## CsCd3Sn2 (space group C2/m)
ML-r2SCAN results
plasma frequency: 2.9 eV

## Ni3BiBP12F42 (space group Cm)
ML-r2SCAN+rVV10 results
predicted band gap: 1.7 eV